Learned estimates of DFT results (not first-principles results)

[ML-r2SCAN meta-GGA] rhombohedral InBiSbTe (space group R3m): K_0 = 36 GPa